Rough figures, taken from calculations and perturbed at random

formula  system  functional  remark  migration barrier in all three dimensions [eV]
zinc blende boron nitride  V_B-mediated Mg_B diffusion, net charge -4  approximate DFT-r2SCAN  The guest and the vacancy have formal charges of one sign, so they may repel, and be kept together only by the definition  3.18